According to ML-DFT-r2SCAN, amorphous Sb11Ge4Se85 (remark: a learned potential made the glass) has a static relative permittivity of 12.
According to ML-DFT-r2SCAN, amorphous Cu51Al43Sn6 oxide (remark: a learned potential made the glass) has a static relative permittivity of 11.
According to ML-DFT-r2SCAN, non-crystalline Si-B-Al-O-N (cation ratio Si:B:Al = 62:23:15, N/(N+O) = 0.1) (remark: a learned potential made the glass) has a static relative permittivity of 4.4.
At the ML-DFT-r2SCAN level, non-crystalline Zr–As–Sb–S (29 at.% Zr, 39 at.% As, 4 at.% Sb and 28 at.% S) (remark: a learned potential made the glass) shows a static relative permittivity of 22.
At the ML-DFT-r2SCAN level, non-crystalline Ge–Si–Se (17 at.% Ge, 44 at.% Si and 39 at.% Se) (remark: a learned potential made the glass) shows a static relative permittivity of 11.
According to ML-DFT-r2SCAN, non-crystalline SnZnGaOx (Sn:Zn:Ga = 37:35:28) (remark: a learned potential made the glass) has a static relative permittivity of 14.
At the ML-DFT-r2SCAN level, non-crystalline Hf-Al-O-N (cation ratio Hf:Al = 95:5, N/(N+O) = 0.26) (remark: a learned potential made the glass) shows a static relative permittivity of 22.
According to ML-DFT-r2SCAN, amorphous Ta69Zn31 oxide (remark: a learned potential made the glass) has a static relative permittivity of 18.
According to ML-DFT-r2SCAN, non-crystalline ZnMgTiSnOx (Zn:Mg:Ti:Sn = 74:13:9:4) (remark: a learned potential made the glass) has a static relative permittivity of 14.
At the ML-DFT-r2SCAN level, non-crystalline Si-Y-Al-O-N (cation ratio Si:Y:Al = 46:40:14, N/(N+O) = 0.5) (remark: a learned potential made the glass) shows a static relative permittivity of 13.
At the ML-DFT-r2SCAN level, non-crystalline Si-B-Zr-O-N (cation ratio Si:B:Zr = 79:14:7, N/(N+O) = 0.37) (remark: a learned potential made the glass) shows a static relative permittivity of 6.0.
At the ML-DFT-r2SCAN level, non-crystalline GeInWOx (Ge:In:W = 56:29:15) (remark: a learned potential made the glass) shows a static relative permittivity of 10.
At the ML-DFT-r2SCAN level, amorphous Al60Zr36Si4 oxynitride with 43% N (remark: a learned potential made the glass) shows a static relative permittivity of 16.
At the ML-DFT-r2SCAN level, amorphous Ge21Se55S24 (remark: a learned potential made the glass) shows a static relative permittivity of 6.8.
At the ML-DFT-r2SCAN level, non-crystalline Sn–Te–Se (24 at.% Sn, 22 at.% Te and 54 at.% Se) (remark: a learned potential made the glass) shows a static relative permittivity of 18.
At the ML-DFT-r2SCAN level, amorphous Sb50Ge20Te21Se9 (remark: a learned potential made the glass) shows a static relative permittivity of 39.
At the ML-DFT-r2SCAN level, non-crystalline Ti–As–Se (23 at.% Ti, 9 at.% As and 68 at.% Se) (remark: a learned potential made the glass) shows a static relative permittivity of 17.
According to ML-DFT-r2SCAN, amorphous Hf58La37Ba5 oxide (remark: a learned potential made the glass) has a static relative permittivity of 21.
According to ML-DFT-r2SCAN, non-crystalline TiInGaOx (Ti:In:Ga = 60:28:12) (remark: a learned potential made the glass) has a static relative permittivity of 23.
According to ML-DFT-r2SCAN, non-crystalline In–N–O–H (80 at.% In, 7 at.% N, 6 at.% O and 7 at.% H, 2.040 g/cc) (remark: a learned potential made the glass) has a static relative permittivity of 22.
At the ML-DFT-r2SCAN level, amorphous B62Si21N13O4 at 2.638 g/cm³ (remark: a learned potential made the glass) shows a static relative permittivity of 18.
At the ML-DFT-r2SCAN level, non-crystalline Ge–Se–S (33 at.% Ge, 50 at.% Se and 17 at.% S) (remark: a learned potential made the glass) shows a static relative permittivity of 8.
According to ML-DFT-r2SCAN, amorphous Si65Ga35 oxide (remark: a learned potential made the glass) has a static relative permittivity of 5.4.
At the ML-DFT-r2SCAN level, non-crystalline Si-Al-O-N (cation ratio Si:Al = 64:36, N/(N+O) = 0.49) (remark: a learned potential made the glass) shows a static relative permittivity of 8.
According to ML-DFT-r2SCAN, non-crystalline TaInGeOx (Ta:In:Ge = 68:19:13) (remark: a learned potential made the glass) has a static relative permittivity of 16.
At the ML-DFT-r2SCAN level, non-crystalline As–Se–S (44 at.% As, 47 at.% Se and 9 at.% S) (remark: a learned potential made the glass) shows a static relative permittivity of 11.
At the ML-DFT-r2SCAN level, non-crystalline InSiCaOx (In:Si:Ca = 59:28:13) (remark: a learned potential made the glass) shows a static relative permittivity of 12.
At the ML-DFT-r2SCAN level, non-crystalline Hf-Ta-Ca-O-N (cation ratio Hf:Ta:Ca = 53:36:11, N/(N+O) = 0.11) (remark: a learned potential made the glass) shows a static relative permittivity of 20.
According to ML-DFT-r2SCAN, non-crystalline HfSiAlOx (Hf:Si:Al = 61:33:6) (remark: a learned potential made the glass) has a static relative permittivity of 12.
According to ML-DFT-r2SCAN, non-crystalline WLaOx (W:La = 56:44) (remark: a learned potential made the glass) has a static relative permittivity of 15.
At the ML-DFT-r2SCAN level, amorphous Al61B25Ca14 oxide (remark: a learned potential made the glass) shows a static relative permittivity of 8.
At the ML-DFT-r2SCAN level, amorphous Y48Co36Al16 oxide (remark: a learned potential made the glass) shows a static relative permittivity of 16.